A fitted model's guesses for real and hypothetical materials (not first-principles results):

a-Nd0.6Sc0.4O1.5/Ge interface by ML-r2SCAN with hybrid band edges (remark: a learned potential made the glass; this method failed a lab check; 4f levels left out) -> electron barrier 2.67 eV
amorphous Al0.5Ti0.5O1.27N0.32 on 4H-SiC by ML-r2SCAN with hybrid band edges (remark: a learned potential made the glass; this method failed a lab check) -> electron barrier -0.37 eV
amorphous ErPrO3 on GaN by ML-r2SCAN with hybrid band edges (remark: a learned potential made the glass; this method failed a lab check; 4f levels left out) -> electron barrier 1.42 eV
a-Y0.8Si0.2O1.16N0.29/4H-SiC interface by ML-r2SCAN with hybrid band edges (remark: a learned potential made the glass; this method failed a lab check) -> electron barrier 0.47 eV
a-Si0.8Nd0.2O1.9/single-layer MoS2 interface by ML-r2SCAN with hybrid band edges (remark: a learned potential made the glass; this method failed a lab check; 4f levels left out) -> electron barrier 2.88 eV
a-Zn0.6Mg0.4O1.2/4H-SiC interface by ML-r2SCAN with hybrid band edges (remark: a learned potential made the glass; this method failed a lab check) -> electron barrier -1.30 eV
amorphous Sn0.9Hf0.1O1.22N0.52 on monolayer MoS2 by ML-r2SCAN with hybrid band edges (remark: a learned potential made the glass; this method failed a lab check) -> electron barrier -0.22 eV
a-Mg0.6Hf0.4O1.4/single-layer MoTe2 interface by ML-r2SCAN with hybrid band edges (remark: a learned potential made the glass; this method failed a lab check) -> electron barrier 2.47 eV